* In0.75Ga0.25P/Al0.125Ga0.875As0.9375Sb0.0625 on GaAs(001): ML-HSE06 + SOC (remark: this method failed a lab check) E_v(In0.75Ga0.25P) - E_v(Al0.125Ga0.875As0.9375Sb0.0625) -0.4 eV